# A fitted model's guesses for possibly hypothetical materials (not first-principles results)

Sr3Zn3Ga9Ni14Rh14 (P-6m2) was studied in ML-DFT-r2SCAN, where its interband part of Im ε(ω) at a photon energy of 0.5 eV equals 87.

BaCa2Zn (P-31c) was studied in ML-DFT-r2SCAN, where its interband part of Im ε(ω) at a photon energy of 0.5 eV equals 71.

Within ML-DFT-r2SCAN, La3NiFe3Ge2 (I4/mmm) is found to have an interband part of Im ε(ω) at a photon energy of 0.5 eV of 49.

Within ML-DFT-r2SCAN, Sc2MgInGe (P4/mmm) is found to have an interband part of Im ε(ω) at a photon energy of 0.5 eV of 31.

Within ML-DFT-r2SCAN, PdNi6Zn2 (C2/m) is found to have an interband part of Im ε(ω) at a photon energy of 0.5 eV of 95.

Within ML-DFT-r2SCAN, TiNb12Au3 (Pmmm) is found to have an interband part of Im ε(ω) at a photon energy of 0.5 eV of 145.

ErHg (Pm-3m) was studied in ML-DFT-r2SCAN, where its interband part of Im ε(ω) at a photon energy of 0.5 eV equals 12.

La5Ir2Sb (P-62m) was studied in ML-DFT-r2SCAN, where its interband part of Im ε(ω) at a photon energy of 0.5 eV equals 71.

MgIrCu2 (I-4m2) was studied in ML-DFT-r2SCAN, where its interband part of Im ε(ω) at a photon energy of 0.5 eV equals 46.

Within ML-DFT-r2SCAN, GaCr2Ir3 (Cmmm) is found to have an interband part of Im ε(ω) at a photon energy of 0.5 eV of 53.

ScIn15Se4 (Pmma) was studied in ML-DFT-r2SCAN, where its interband part of Im ε(ω) at a photon energy of 0.5 eV equals 95.

ScRhPdZn (Pmmm) was studied in ML-DFT-r2SCAN, where its interband part of Im ε(ω) at a photon energy of 0.5 eV equals 27.